Predictions of a model fitted to DFT for known or invented materials.

compound	space group	case	method	ionization potential [eV]
CdGa2SiN4	I-42m	(102) surface	ML-r²SCAN	5.49
(01-12)-oriented Rb2Fe3SbO8 surface	#166	-	ML-r²SCAN	3.98
(11-22)-oriented EuGaTeO6 surface	#149	-	ML-r²SCAN	6.87
(111)-oriented Hf3ScGe3Cl23 surface	#5	-	ML-r2SCAN+rVV10	7.24
(010)-oriented Zr(NH3)F4 surface	#2	-	ML-r2SCAN+rVV10	8.38
(001)-oriented Ra5Lu2Hf2O11F2 surface	#139	-	ML-r²SCAN	3.42
(111)-oriented BeSiB2S6 surface	#5	-	ML-r²SCAN	6.09
(100)-oriented Ba9Co2Zn4O14 surface	#12	-	ML-r²SCAN	2.34
C7H24NNaO5S2	P-1	(023) surface	ML-r2SCAN+rVV10	4.37
(101)-oriented Cu2SnO4 surface	#62	-	ML-r²SCAN	5.75
BiVSiO6	Pc	(010) surface	ML-r²SCAN	7.61
(111)-oriented GaRuO3 surface	#13	-	ML-r²SCAN	5.05